Estimates, from a fitted model

Columns: ML-estimated band gap E_g [eV]; ML-estimated formation energy [eV/atom]; ML-estimated Young's modulus [gigapascals]; ML-estimated room-temperature thermal conductivity [W/(m K)]; ML-estimated mean atomic volume [Å³/atom]
Mo$_{0.9}$Nb$_{0.1}$S$_2$ is 1.65, -0.98, 94, 33, 17.71
SnGeS is 0.97, -0.29, 55, 5.7, 23.0
Cs$_3$Sb$_2$Br$_{7.2}$Cl$_{1.8}$ is 2.57, -1.37, 18.3, 0.31, 36.9
Rb2CuI2Br2 is 1.53, -1.27, 14.9, 0.59, 37.1
RbNa$_{0.25}$Ag$_{4.75}$Se$_3$ is 0.98, -0.44, 32.2, 0.26, 24.0
InYBeO$_4$ is 4.42, -2.95, 172, 6.3, 11.95
In$_2$Tb$_3$S$_7$I is 2.17, -1.65, 69, 0.9, 23.8
In4As3P is 0.59, -0.31, 74, 12, 27.2